ML-r2SCAN+D3 gives Te46Ge28Al15As11 glass (remark: a learned potential made the glass) a formation energy of -0.10 eV/atom. ML-r2SCAN+rVV10 gives the (12-30) facet of Bi3AlTe3 (space group P63/m) a work function of 4.42 eV. ML-r2SCAN predicts that the (112) facet of Ba2Sr3O5 (space group Immm) has a surface energy of 0.60 J/m2. an ML model of a dielectric-dependent hybrid with spin–orbit coupling predicts that β-In0.5Ga1.5O3/β-Al0.25In0.5Ga1.25O3 on β-Al1.25In0.5Ga0.25O3(010) (remark: this method failed a lab check) has an electron barrier from the first layer into the second of 0.20 eV. ML-HSE06 gives RbZn4As3 (space group P4/mmm) an electronic permittivity of 9.4. ML-r2SCAN predicts that SnGe2S4 (space group Pnma) has a formation energy of -0.32 eV/atom. ML-RPBE gives the (102) facet of WRh2Cu (space group Pmmn) an adsorption energy of N by RPBE of -0.62 eV. ML-r2SCAN with hybrid band edges predicts that a ScYO3/SiGe3 stack (remark: a learned potential made the glass; this method failed a lab check) has an electron barrier of 2.37 eV.